Output of a DFT surrogate for materials that may not exist.

Mg4In2Ga5 [P2/m], (10-1) surface by ML-DFT (r2SCAN) → vacuum work function 4.01 eV
LaZnNi8Sb2As4 [R3], (11-20) surface by ML-DFT (r2SCAN) → vacuum work function 4.34 eV
CoZrC [P4/mmm, #123], (001) slab by ML-DFT (r2SCAN) → vacuum work function 3.96 eV
Ga$_{5}$PtCu$_{4}$ [P4/mmm, #123], (001) slab by ML-DFT (r2SCAN) → vacuum work function 4.50 eV
Al$_{3}$Ga$_{3}$Ta$_{2}$ [P$\bar{4}$m2, #115], (111) slab by ML-DFT (r2SCAN) → vacuum work function 4.30 eV
DyTa3 [R-3m], (0001) surface by ML-DFT (r2SCAN) → vacuum work function 2.85 eV
Al$_{4}$Ru [Cmmm, #65], (201) slab by ML-DFT (r2SCAN) → vacuum work function 4.37 eV
Co$_{2}$BaSi [P4/mmm, #123], (110) slab by ML-DFT (r2SCAN) → vacuum work function 2.67 eV
In$_{4}$HgMg$_{15}$ [P4/mmm, #123], (100) slab by ML-DFT (r2SCAN) → vacuum work function 3.77 eV
Al$_{2}$Ti$_{13}$ [C2/m, #12], (131) slab by ML-DFT (r2SCAN) → vacuum work function 4.16 eV
Mn [Amm2, #38], (013) slab by ML-DFT (r2SCAN) → vacuum work function 4.13 eV
TiPt6Ga [P4/mmm], (103) surface by ML-DFT (r2SCAN) → vacuum work function 5.02 eV
Sb2AsCs4 [C2/m], (100) surface by ML-r2SCAN+rVV10 → vacuum work function 1.70 eV
In7Ge3 [I-4m2], (001) surface by ML-DFT (r2SCAN) → vacuum work function 4.14 eV
Rh6ZnAs4 [P-62m], (11-21) surface by ML-DFT (r2SCAN) → vacuum work function 4.79 eV
Na4Sc3Ni3Hg2Pb2 [P42/mcm], (111) surface by ML-DFT (r2SCAN) → vacuum work function 3.06 eV
MgNbPt4 [Pmma], (010) surface by ML-DFT (r2SCAN) → vacuum work function 4.44 eV
Sn$_{5}$NiLa [P4/mmm, #123], (101) slab by ML-DFT (r2SCAN) → vacuum work function 3.74 eV
AlHf$_{3}$C [Cmcm, #63], (010) slab by ML-DFT (r2SCAN) → vacuum work function 4.26 eV
Bi$_{4}$Fe$_{3}$Pd$_{3}$ [P4/m, #83], (111) slab by ML-DFT (r2SCAN) → vacuum work function 4.22 eV
CoVMoC [P4/nmm, #129], (001) slab by ML-DFT (r2SCAN) → vacuum work function 4.57 eV
AlPt$_{4}$Mn$_{3}$ [I4/mmm, #139], (301) slab by ML-DFT (r2SCAN) → vacuum work function 4.74 eV
MgPdIn [Pnma], (102) surface by ML-DFT (r2SCAN) → vacuum work function 3.93 eV
ClSn [Pm$\bar{3}$m, #221], (111) slab by ML-DFT (r2SCAN) → vacuum work function 4.47 eV